Values estimated by a neural network for possibly hypothetical materials (not simulated directly).

[ML-r²SCAN and r²SCAN+rVV10] Tb2MgSe4 (Fd-3m): electronic permittivity = 5.8
[ML-HSE06] MgNi3O4 (No. 186): electronic permittivity = 4.3
[ML-r2SCAN] SrLa2O6 (No. 162): electronic permittivity by r2SCAN = 3.7
[ML-HSE06] Ba2CaGa2P4 (No. 12): electronic permittivity = 9
[ML-r2SCAN] FrCaGaF6 (No. 163): electronic permittivity by r2SCAN = 2.0
[ML-r2SCAN] Sc2MoO6 (C2/c): electronic permittivity by r2SCAN = 5.0
[ML-r2SCAN] MgAg2CS4 (No. 5): electronic permittivity by r2SCAN = 5.6
[ML-r2SCAN] La2CuSbS5 (Pnma): electronic permittivity = 10
[ML-r2SCAN] Ba2AlTaO6 (No. 225): electronic permittivity by r2SCAN = 4.3
[ML-r2SCAN] KRbLa8Te5O8 (No. 139): electronic permittivity by r2SCAN = 5.5
[ML-HSE06] AlO2H (No. 166): electronic permittivity = 2.8
[ML-r²SCANh] InTaO4 (C2/c): electronic permittivity = 4.4